Surrogate-model predictions

Q: What does ML-r²SCAN+rVV10 give for a Cu₂SnTe₃ (101)/Pt₃Ge₂ (001) junction?
A: The work of separation is 1.18 J/m².